These calculated values have been blurred a little, so none is exact

approximate HSE06 gives a complex of a substitutional yttrium impurity at the zirconium site and a substitutional gallium impurity at the zirconium site in monoclinic zirconium(IV) oxide in P21/c a pairing energy (isolated defects minus complex) for (Ga_{Zr}–Y_{Zr})′′ from Ga_{Zr}′ + Y_{Zr}′ of -0.21 eV.
approximate HSE06 predicts that La on Hf's site next to a vacancy of O in HfO2 in Pca21 has a pairing energy (isolated defects minus complex) for (La_{Hf}–V_{O})^{••} from La_{Hf}^{×} + V_{O}^{••} of 0.8 eV.